A fitted model's guesses for real and hypothetical materials.

When CoPt6Mn [Fmmm] is calculated with ML-DFT-r2SCAN, the bulk over shear modulus is 2.82.

We ran ML-DFT-r2SCAN on BaCa3Mg2Al5Ga6 [I-4m2] and found that its bulk over shear modulus is 1.48.

We ran ML-DFT-r2SCAN on Zr4Co3Rh [R-3m] and found that its bulk over shear modulus is 2.22.

We ran ML-DFT-r2SCAN on PrNi4In [F-43m] and found that its bulk over shear modulus is 2.74.

When UTeS [P4/nmm] is calculated with ML-DFT-r2SCAN, the bulk over shear modulus is 1.74.

When Nb5In2C3 [R-3m] is calculated with ML-DFT-r2SCAN, the bulk over shear modulus is 1.58.

We ran ML-DFT-r2SCAN on Sr2Co3CuSb4 [P-4m2] and found that its bulk over shear modulus is 1.95.

We ran ML-DFT-r2SCAN on LiC3O3N3H3Br [P2_1] and found that its bulk over shear modulus is 2.26.